Estimates, from a fitted model

Columns: ML-estimated thermal conductivity k [W/mK]; ML-estimated hardness [GPa]; ML-estimated formation energy [eV/atom]
NaO$_8$SmW$_2$ is 2.54 4.50 -2.68
Al2ZnCdAs6Ge2 is 3.32 5.7 -0.30
Ba4BiLa3O10 is 0.88 4.63 -3.00
Rb$_{0.9}$K$_{0.1}$TlSe is 0.421 0.58 -0.81
NaLuSe2 is 2.94 1.80 -1.87
MgSiN$_{1.9}$I$_{0.1}$Y$_{0.02}$O$_{0.03}$ is 10.7 14.4 -1.41
TlS$_{0.7}$Se$_{0.3}$ is 0.452 0.66 -0.29
Ca$_3$GaSb$_3$ is 1.48 2.79 -0.92